Surrogate-model predictions for possibly hypothetical materials (not calculations)

We ran ML-r²SCAN+rVV10 on Fm-3m Pt(110) on F-43m HoAuSn(110) (remark: this method failed a lab check) and found that its W_sep is 4.10 J m⁻². We ran ML-DFT-r2SCAN on a (2 1 3)-oriented Ti3Ba4Sr4Ge5O24 surface [I4_1/a] and found that its specific surface energy is 1.18 J m⁻². When the interface of GaAs1−xPx (x = 0.0625) with AlAs1−xPx (x = 0.25), strained to AlAs (110) is calculated with ML-HSE06+SOC (remark: this method failed a lab check), the conduction band offset ΔE_c (positive if lower in GaAs0.9375P0.0625) is 0.03 eV. When Pt(111) on Al-ended Ti3AlC2(0001) (312 MAX structure) is calculated with ML-r²SCAN+rVV10 (remark: this method failed a lab check), the W_sep is 4.85 J m⁻². We ran ML-DFT-r2SCAN on amorphous SiO2/HfO2 with an oxide layer of Tm, at 10.9×10¹⁴ cations/cm² (remark: a learned potential made the glass; this method failed a lab check; the HfO2 is largely crystalline) and found that its threshold-voltage change (ΔV_TH) is -0.244 V. When C7H8N6O2S [P-1] is calculated with ML-r²SCAN+rVV10, the bulk modulus B_0 is 15.0 GPa. When AmCu2Ac3O8 [Pmm2] is calculated with ML-DFT-r2SCAN, the predicted E_gap is 0.00 eV. We ran ML-r²SCAN+rVV10 on Hf14H38N4VO10 [P-1] and found that its ΔH_f is -1.22 eV per atom. We ran an ML model of the study of a defect (r²SCAN, against HSE06's band edges) on Se_{i} in ordered Sr0.75Ca0.25O [Pm-3m] (remark: further charges may be stable) and found that its defect formation energy (DFE) with E_F at the center of the band gap, under defect-favoring growth conditions is 4.56 eV. When La0.57Sn0.34Ge0.09O1.72 glass is calculated with ML-r²SCAN+rVV10 (remark: a learned potential made the glass), the Young's modulus is 88 GPa. When MgMoN2(10-10) [P6_3/mmc]/ErAs(100) [Fm-3m] is calculated with ML-r²SCAN+rVV10 (remark: this method failed a lab check), the W_sep is 1.14 J m⁻². When ordered Cs0.5Na0.5Ge [P2_1/c] is calculated with ML-DFT-r2SCAN, the predicted E_gap is 1.35 eV.